{"formula": "Ba9 O1 Si4", "sg": "I4/m", "case": "300 K", "xc": "ML-DFT-r2SCAN", "κ_lat without phonon-isotope scattering [W/m·K]": 0.66}
{"formula": "Cd2Co2TeS3", "sg": "P212121", "case": "temperature: 300", "xc": "ML-r2SCAN+rVV10", "isotopically pure average lattice thermal conductivity at room temperature (r2SCAN, BTE) [W/m·K]": 3.4}